Estimated by a model fitted to DFT

estimated HSE06 predicts that one N atom in an interstitial position directly beside B substituting for Si in 4H-SiC has a pair binding energy at total charge +1 of 2.83 eV.
ML-estimated r2SCAN gives interstitial Hf in charge state 0 in Y2O3 (space group Ia-3) (bixbyite) a diffusion barrier of 1.72 eV.
surrogate HSE06 predicts that the nearest-neighbour configuration of the Mn_Al substitutional defect and an extra H atom between lattice sites in wurtzite AlN (remark: shallow levels aren't counted) has a transition level above valence band (+1/0) of 1.53 eV.
ML-HSE06 gives the first-neighbour pair formed by substitutional Ge on the Si site and substitutional Y on the Si site in α-quartz SiO2 (space group P3221) (remark: shallow levels aren't counted) a thermodynamic +1/0 level above the valence band of 0.97 eV.
estimated HSE06 predicts that P substituting for O with S on the O sublattice as its nearest neighbour in quartz-type GeO2 has a binding energy (positive if they attract) (P_O(+3) + S_O(+1) → P_O–S_O(+4)) of 0.18 eV.
ML-predicted DFT-HSE06 predicts that a defect pair of interstitial vanadium and antisite boron on the nitrogen sublattice in h-BN (remark: shallow levels aren't counted) has a (0/1-) charge transition level above the VBM of 4.14 eV.
ML-predicted HSE06 gives a vacancy on the C site beside Se in place of one C atom in C (space group Fd-3m) (remark: shallow levels aren't counted) a +1/0 thermodynamic level (from VBM) of 1.09 eV.
ML-predicted HSE06 gives Ca on Zr's site next to Ni on Zr's site in m-ZrO2 (remark: shallow levels aren't counted) a -3/-4 thermodynamic level below the CBM of 3.07 eV.
ML-r2SCAN gives In on interstitial sites [+3] in BeO (wurtzite) a hopping barrier for long-range diffusion of 1.75 eV.
ML-r2SCAN predicts that diffusing Au interstitials, q = 0 in hafnon, HfSiO4 has a migration barrier of 0.23 eV.
ML-estimated HSE06 gives a Te_Ge substitution next to substitutional Te on the Ge sublattice in germanium a binding energy (attraction positive) for Te_Ge(+2) + Te_Ge(+2) + 2 e⁻ → Te_Ge–Te_Ge(+2) of -0.13 eV.
ML-predicted HSE06 gives F on the N sublattice with Ge occupying one Si site as its nearest neighbour in orthorhombic Si2N2O (remark: shallow levels aren't counted) a 0/-2 ionization level above the VBM of 5.08 eV.
ML-estimated r2SCAN predicts that Zr migration by the vacancy mechanism in TiN (space group Fm-3m) (rock-salt, on N's site, paired with a vacancy of N) has a long-range migration barrier of 3.63 eV.
surrogate HSE06 predicts that a single Mg atom replacing W as a nearest neighbour of the N-on-Se substitution in 2H-WSe2 (remark: shallow levels aren't counted) has a transition level above valence band (-2/-3) of 1.19 eV.
ML-estimated HSE06 predicts that an O_i interstitial beside niobium substituting for lanthanum in hexagonal La2O3 (space group P-3m1) (remark: shallow levels aren't counted) has a transition level above valence band (-1/-2) of 4.18 eV.
estimated HSE06 gives Pd on Si's site next to S on Si's site in diamond cubic Si (space group Fd-3m) a binding energy (positive if they attract) (Pd_Si(0) + S_Si(+2) → Pd_Si–S_Si(+2)) of 1.24 eV.